Estimated by a model fitted to DFT

R-3m Ti5Al2C3(0001) on Pnma YScO3(001) | ML-r2SCAN+rVV10 (remark: this method failed a lab check: work of separation) | work of separation W_sep: 2.56 J/m²
XeIF7(001) on ZnSnF6(01-12) | ML-r2SCAN+rVV10 | work of separation W_sep: 0.22 J/m²
NaYS2(10-14) on ZnIn2Se4(100) | ML-r2SCAN+rVV10 | work of separation W_sep: 0.25 J/m²
La(111) on N-ended Ta2N(0001) | ML-r2SCAN+rVV10 (remark: this method has passed no lab check, and failed one on pairs that react) | work of separation W_sep: 3.12 J/m²
InTe(110) on NdZn(100) | ML-r2SCAN+rVV10 | work of separation W_sep: 2 J/m²
LaZn(100) on BaNbO3(100) | ML-r2SCAN+rVV10 | work of separation W_sep: 2.4 J/m²
P42/nmc ZrO2(001) on P-3m1 CaZn2As2(0001) | ML-r2SCAN+rVV10 | work of separation W_sep: 0.85 J/m²
Lu2WO6(101) on BaCeO3(001) | ML-r2SCAN+rVV10 | work of separation W_sep: 2.12 J/m²
Rh(001) on Pd2Si(0001) | ML-r2SCAN+rVV10 (remark: this method has passed no lab check, and failed one on pairs that react) | work of separation W_sep: 3.73 J/m²
Ag(111) on TaSi2(0001) (C40 structure) | ML-r2SCAN+rVV10 (remark: this method has passed no lab check, and failed one on pairs that react) | work of separation W_sep: 2.3 J/m²
PdAs2(100) on LaNi2(100) | ML-r2SCAN+rVV10 | work of separation W_sep: 2.58 J/m²
Mo3Ge(110) on Na(100) | ML-r2SCAN+rVV10 | work of separation W_sep: 1.58 J/m²